# Learned estimates of DFT results (not simulated directly)

Task: estimate the ML model of the study of a defect (r2SCAN, against HSE06's band edges) result for Mo on W's site in WO3 (Pnma) (remark: further charges may be stable).
Answer: mid-gap defect formation energy in the most favourable chemical-potential limit -0.2 eV

Task: estimate the ML-r2SCAN+rVV10 with HSE06 band edges result for the P<sub>S</sub> defect in S<sub>6</sub>SrTa<sub>2</sub> (#12) (in the growth limit that most favours this defect) (remark: further charges may be stable).
Answer: defect formation energy E^f for a mid-gap Fermi level 1.8 eV

Task: estimate the ML model of the study of a defect (r2SCAN, against HSE06's band edges) result for the H<sub>i</sub> defect in Be<sub>2</sub>C (#225) (remark: further charges may be stable).
Answer: mid-gap defect formation energy in the most favourable chemical-potential limit 3.2 eV

Q: What does ML-r2SCAN with HSE06 band edges give for the H<sub>i</sub> defect in Ga<sub>2</sub>S<sub>4</sub>Zn (#82) (in the growth limit that most favours this defect) (remark: further charges may be stable)?
A: The defect formation energy E^f for a mid-gap Fermi level is 1.5 eV.

Task: estimate the ML-r2SCAN with HSE06 band edges result for the Sb<sub>Te</sub> defect in Ag<sub>3</sub>Cu<sub>3</sub>Ta<sub>2</sub>Te<sub>8</sub> (#160) (in the growth limit that most favours this defect) (remark: further charges may be stable).
Answer: defect formation energy E^f for a mid-gap Fermi level 0.9 eV

Task: estimate the ML-r2SCAN+rVV10 with HSE06 band edges result for the Cl<sub>S</sub> defect in CdMgSTe (#14) (in the growth limit that most favours this defect) (remark: further charges may be stable).
Answer: defect formation energy E^f for a mid-gap Fermi level 0.6 eV

Q: What does ML-r2SCAN+rVV10 with HSE06 band edges give for the Li<sub>Cd</sub> defect in Cd<sub>2</sub>MgTe<sub>3</sub> (#9) (in the growth limit that most favours this defect) (remark: further charges may be stable)?
A: The defect formation energy E^f for a mid-gap Fermi level is 0.2 eV.

Task: estimate the ML-r2SCAN with HSE06 band edges result for the Hf<sub>Sr</sub> defect in Gd<sub>2</sub>HfO<sub>6</sub>Sr (#36) (in the growth limit that most favours this defect) (remark: further charges may be stable).
Answer: defect formation energy E^f for a mid-gap Fermi level -1.4 eV

Task: estimate the ML-r2SCAN with HSE06 band edges result for N on Sb's site in SrSb2B2O7 (P-42m) (in the growth that favours it most) (remark: further charges may be stable).
Answer: defect formation energy E^f for a mid-gap Fermi level 4.1 eV

Q: What does ML-r2SCAN with HSE06 band edges give for the Co<sub>Cu</sub> defect in BaCu<sub>2</sub>GeS<sub>4</sub> (#152) (in the growth limit that most favours this defect) (remark: further charges may be stable)?
A: The defect formation energy E^f for a mid-gap Fermi level is 0.6 eV.

Q: What does ML-r2SCAN with HSE06 band edges give for the H<sub>i</sub> defect in Cu<sub>3</sub>KTe<sub>2</sub> (#12) (in the growth limit that most favours this defect) (remark: further charges may be stable)?
A: The defect formation energy E^f for a mid-gap Fermi level is 1.1 eV.

Task: estimate the ML-r2SCAN with HSE06 band edges result for the K<sub>i</sub> defect in K<sub>4</sub>O<sub>4</sub>Pb (#2) (in the growth limit that most favours this defect) (remark: further charges may be stable).
Answer: defect formation energy E^f for a mid-gap Fermi level 0.0 eV

Task: estimate the ML model of the study of a defect (r2SCAN+rVV10, against HSE06's band edges) result for the Se<sub>Br</sub> defect in AgBr<sub>7</sub>Cs<sub>2</sub> (#139) (remark: further charges may be stable).
Answer: mid-gap defect formation energy in the most favourable chemical-potential limit 1.1 eV

Task: estimate the ML-r2SCAN+rVV10 with HSE06 band edges result for the Nd<sub>K</sub> defect in Al<sub>2</sub>As<sub>3</sub>K<sub>3</sub> (#11) (in the growth limit that most favours this defect) (remark: further charges may be stable).
Answer: defect formation energy E^f for a mid-gap Fermi level 1.8 eV

Q: What does ML-r2SCAN with HSE06 band edges give for the B<sub>Mg</sub> defect in Mg<sub>5</sub>S<sub>4</sub>Se (#139) (in the growth limit that most favours this defect) (remark: further charges may be stable)?
A: The defect formation energy E^f for a mid-gap Fermi level is 2.0 eV.

Q: What does ML-r2SCAN with HSE06 band edges give for the Sb<sub>Se</sub> defect in MgSc<sub>2</sub>Se<sub>4</sub> (#227) (in the growth limit that most favours this defect) (remark: further charges may be stable)?
A: The defect formation energy E^f for a mid-gap Fermi level is 1.8 eV.